A fitted model's guesses for real and hypothetical materials (not simulated directly).

tetragonal Al2AgNi [I-4m2] by ML-r²SCAN → wavelength at the reflectance minimum 630 nm
C24H22BaN4O8 [P-1] by ML-r²SCAN+rVV10 → density 1.82 g/cm^3
Ca2PdIn6 [P-3m1] by ML-r²SCAN → percentage of solar radiation absorbed by an opaque slab 27.7 %
orthorhombic Ca2TaAs3O12 [Fddd] by ML-HSE06 → predicted smallest direct gap 5.29 eV
monoclinic Fe2KFrBr8 [C2/m] by ML-r²SCAN+U+rVV10 → maximum spin moment within an atomic sphere 3.95 μ_B
Ba4Mg3PtWO12 [P-1], at 300 K by ML-r²SCAN → κL along c 3.37 W/m-K
tetragonal AuIr8Co6ZrK2 [I4/mmm] by ML-r²SCAN → SOC-corrected cohesive energy 5.12 eV per atom
triclinic CrCa2O2Se2 [P-1] by ML-r²SCAN → phonon free energy at 1000 K -326 meV atom⁻¹
RbSc2PS2 [P-3m1] by ML-DD-r²SCANH with spin-orbit coupling → bandgap difference (lowest direct − fundamental, DD-r2SCANH) 0.814 eV
cubic InAgGaZn [F-43m] by ML-r²SCAN → elastic anisotropy (universal index) 5.9
triclinic Bi2MgLi3Se3Cl5 [P-1], Cl antisite on the Se site (ClSe), under the most favorable growth conditions for the defect by ML-r²SCAN+rVV10 with HSE06 band edges (remark: further charges may be stable) → defect formation energy ΔHD,q (q = 0, EF = EV) 0.99 eV
trigonal Mg5SrP4 [P-3m1], Sr vacancy defect (VSr), under the most favorable growth conditions for the defect by ML-r²SCAN with HSE06 band edges (remark: further charges may be stable) → defect formation energy ΔHD,q (q = +2, EF = EV) 2.33 eV
trigonal Ta4Sr5S15 [P-3m1] by ML-r²SCAN → C12 35 GPa
orthorhombic AuSnV [Fmmm] by ML-r²SCAN → maximum spin moment within an atomic sphere 2.14 μ_B
ScMg3Mn4O12 [Im-3] by ML-r²SCAN → TCW 191 K
BaGeF6(11-20) (R-3m)/LiCl(100) (Fm-3m) interface, coincidence cell 2 by ML-r²SCAN+rVV10 → interfacial dipole -0.17 eV
tetragonal Pt2Ca2Ba [I4/mmm] by ML-r²SCAN → interband part of Im ε(ω) at a photon energy of 0.5 eV 39.2
tetragonal silver indium selenide [I-42d], H interstitial (H_i), under the most favorable growth conditions for the defect by ML-r²SCAN+rVV10 with HSE06 band edges (remark: further charges may be stable) → defect formation energy ΔHD,q (q = +1, EF = EV) 0.80 eV
orthorhombic V3PdIr2Sc3 [Cmmm] by ML-r²SCAN → SOC-corrected cohesive energy 5.42 eV per atom
tetragonal Pt2MgSi4 [I4/mmm] by ML-r²SCAN → interband part of Im ε(ω) at a photon energy of 1 eV 28.5
La2Al4IrRu [Amm2] by ML-r²SCAN → interband part of Im ε(ω) at a photon energy of 1.25 eV 23.7
CaMg4Ga2 [Cmmm] by ML-r²SCAN → interband part of Im ε(ω) at a photon energy of 2 eV 22.3
tetragonal GaPd5Se [P4/mmm] by ML-r²SCAN → SOC-corrected cohesive energy 4.06 eV per atom
glassy nickel-cobalt-iron-zirconium (39 at.% Ni, 31 at.% Co, 23 at.% Fe and 7 at.% Zr) by ML-r²SCAN (remark: a learned potential made the glass) → mean coordination 12.5